Calculated results with some random noise added

At the approximate hybrid DFT (HSE06) level, vanadium diffusing interstitially in ZnS [F-43m, No. 216] (zinc-blende, q = +2, unpaired electrons: 3) (remark: By the program's test, r2SCAN's top is a crossing of two electronic states, and not a smooth saddle) shows an energy barrier for three-dimensional migration of 2.05 eV.
According to approximate hybrid DFT (HSE06), the Si–Si complex (Si_Hf–Si_Hf) in hafnon (HfSiO4) (remark: Si_Hf–Si_Hf(+4) may not be converged; the host may rearrange around Si_Hf(+2)) has a complex binding energy for (Si_Hf-Si_Hf)•••• formed from Si_Hf•• + Si_Hf•• (positive if bound) of 1.32 eV.
At the approximate hybrid DFT (HSE06) level, the Mg–C complex (Mg_Ga–C_N) in wurtzite GaN [P63mc, No. 186] shows a complex binding energy for (C_N-Mg_Ga)′′ formed from C_N′ + Mg_Ga′ (positive if bound) of -1 eV.
According to approximate DFT (r2SCAN), P diffusing interstitially in TiO2 [P42/mnm, No. 136] (rutile, q = +5) (remark: In r2SCAN a form with the displaced host atom further from the guest, or the host further rearranged, lies up to 0.5 eV below the lowest compact form) has a [0 0 1] migration barrier of 1.06 eV.
At the approximate hybrid DFT (HSE06) level, the Zn–Zn complex (Zn_Ga–Zn_Ga) in zinc-blende GaSb [F-43m, No. 216] shows a complex binding energy for neutral defects (positive if bound) of -0.84 eV.
At the approximate hybrid DFT (HSE06) level, N on Si's site next to Te on Si's site in diamond cubic Si [Fd-3m] shows a complex binding energy for neutral defects (positive if bound) of 2.54 eV.
According to approximate DFT (r2SCAN), C migration by the vacancy mechanism in ZnO [P63mc] (wurtzite, on O's site, paired with a vacancy of O, charge 0) has an energy barrier for three-dimensional migration of 1.58 eV.
At the approximate hybrid DFT (HSE06) level, N on Se's site in 2H-WSe2 [P63/mmc] (remark: at or just beyond a band edge in HSE06) shows a (0/+) thermodynamic transition level above the valence band edge of -0.02 eV.